Machine-learning estimates, not calculations

Formula	Symmetry	Case	Theory	Remark	(+4/+3) defect level below the bottom of the conduction band [eV]
wurtzite GaN	#186	pair made of a Re dopant on a Ga site and a Zr dopant on a Ga site	ML-DFT-HSE06	shallow levels aren't counted	3.06